Estimated by a model fitted to DFT

Crystal, Functional, Remark, Ideal work of separation [J m-2]
NbRh3(110) [Pm-3m] on a PrMg(110) [Pm-3m] substrate, ML-estimated r2SCAN+rVV10, -, 3.9
Ca4Sb2O(001) [I4/mmm] on an AgLaOS(001) [P4/nmm] substrate, ML-estimated r2SCAN+rVV10, -, 1.4
Fm-3m TaN(100) on Fm-3m Ca(100), ML-estimated r2SCAN+rVV10, -, 1.4
LiTl(110) [Pm-3m] on a MgWO4(010) [P2/c] substrate, ML-estimated r2SCAN+rVV10, this method failed a lab check: work of separation, 0.9
Fm-3m HgPo(110) on P-3m1 Sb2Te(0001), ML-estimated r2SCAN+rVV10, -, 0.5
CoSn2(110) [I4/mcm] on an Ag(100) [Fm-3m] substrate, ML-estimated r2SCAN+rVV10, -, 1.7
ScB2(10-11) [P6/mmm] on a KHoS2(10-14) [R-3m] substrate, ML-estimated r2SCAN+rVV10, this method failed a lab check: work of separation, 1.2
P21 HfZrO4(001) [ferroelectric hafnia (100)] on F-43m LiZnN(110), ML-estimated r2SCAN+rVV10, -, 1.3